ML estimates

Q: What does ML-DFT (r2SCAN) give for Al and Ir on each other's sites in Ir3Al4 in Ia-3d (charge: 0)?
A: The energy to exchange two nearby atoms is 2.49 eV.